Output of a DFT surrogate for real and hypothetical materials (not calculations)

PbSe(100) (Fm$\bar{3}$m) covered by Ta$_{6}$S(001) (C2/c) / ML-r²SCAN+rVV10 (remark: this method failed a lab check) / interfacial work of separation: 2.43 J m⁻²
rhombohedral Y$_{3}$PrO$_{6}$ [R$\bar{3}$], (21$\bar{3}$4) surface plane, from the bulk band edges / ML-r2SCAN (remark: 4f levels left out) / valence band maximum below the vacuum level: 5.10 eV
I4/mmm In(101) on I-4 ZnGa2S4(100) / ML-r²SCAN+rVV10 with HSE06 band edges (remark: this method failed a lab check) / electron Schottky barrier: 1.43 eV
orthorhombic AgPtBrCl$_{2}$ [Cmcm] / ML-r²SCAN+rVV10 / effective mass of electrons: 0.86 m0
cubic Mg$_{2}$Sn$_{3}$Se$_{5}$S$_{3}$ [P2$_{1}$3] / ML-r²SCAN+rVV10 / formation energy per atom: -0.77 eV atom⁻¹
hexagonal Er$_{3}$Os$_{4}$Zn$_{5}$Al$_{7}$ [P6$_{3}$/mmc] / ML-r2SCAN / B$_{0}$: 130 GPa
orthorhombic Bi$_{2}$O$_{3}$ [Pbca], (001) surface plane / ML-r2SCAN / valence band maximum below the vacuum level: 5.29 eV
monoclinic AuIn$_{11}$Si$_{12}$Se$_{36}$ [C2] / ML-HSE06+D3 / formation energy per atom: -0.53 eV atom⁻¹
rhombohedral Mg$_{3}$Ca$_{2}$O$_{2}$N$_{2}$ [R$\bar{3}$m] / ML-HSE06 (remark: without LO-TO splitting) / ω$_{max}$(Γ): 626 cm-1
a-SiO$_{2}$ covered by WSi / ML-r2SCAN (remark: a learned potential made the glass) / unrelaxed W$_{sep}$: 0.49 J m⁻²
glassy Al–In–Ga–Zn–O (25.4 at.% Al, 10.5 at.% In, 3.2 at.% Ga, 1.2 at.% Zn and 59.8 at.% O) / ML-r²SCAN with HSE06's shift (remark: a learned potential made the glass; this method failed a lab check) / estimated Tauc optical gap: 3.63 eV
Si(111) covered by NiAl / ML-r²SCAN with HSE06 band edges (remark: this method failed a lab check) / electron Schottky barrier: 0.51 eV
monoclinic CaTi$_{3}$ZnPbO$_{9}$ [Cm] / ML-r2SCAN / B$_{0}$: 137 GPa
tetragonal K$_{2}$Si$_{2}$O$_{5}$ [I4/m] / ML-HSE06 / high-frequency dielectric constant ε$_{∞}$: 2.23
tetragonal Pt$_{2}$Pd [I4/mmm] / ML-PBEsol / bulk resistivity at room temperature: 8.8 uOhm cm
Pt, Hf at infinite dilution / ML-r2SCAN / enthalpy of solution from the pure element: -4.50 eV
Ge(111) covered by Nb$_{3}$Pb / ML-r2SCAN / interfacial energy γ: 0.29 J m⁻²
InGaO3 [P63/mmc], Si on Ga's site / ML-HSE06 (remark: further charges may be stable) / (+1/0) donor level above the valence band: 3.28 eV
rhombohedral MnGaAsS [R3m], vacant Mn site, in the growth regime where the defect forms most readily / ML-r²SCAN with HSE06 band edges (remark: further charges may be stable) / ΔH$_{f}$ (E$_{F}$ = E$_{VBM}$ + E$_{g}$/2): 0.77 eV
monoclinic ZnAsO$_{3}$ [C2/m] / ML-r²SCAN+rVV10 / hole mass: 1.38 m0
triclinic Y$_{4}$P$_{3}$C$_{4}$ [P$\bar{1}$] / ML-r²SCAN+rVV10 / estimated E$_{g}$: 0.00 eV
orthorhombic Mg$_{8}$AgAl$_{2}$ [Immm] / ML-r2SCAN / plasma frequency: 5.42 eV
Ca6Sr2Mg [Immm] / ML-r2SCAN / estimated E$_{g}$: 0.00 eV
GaP/Ga$_{0.75}$Al$_{0.25}$P heterostructure grown on Ge(110) / ML-HSE06 + SOC (remark: this method failed a lab check) / ΔE$_{c}$ (Al$_{0.25}$Ga$_{0.75}$P relative to GaP): 0.01 eV